Machine-learning estimates, not calculations

cubic AlAs(110) deposited on cubic Ca3SnO(110) by ML-r²SCAN+rVV10 => work of separation 0.8 J/m²